Compound  Space group  Theory  Result
Na3RuH7  P42/mnm, #136  ML-r2SCAN  estimated energy gap 2.9 eV
pyrite-type MgO2  -  ML-r2SCAN  static dielectric constant ε0 6.5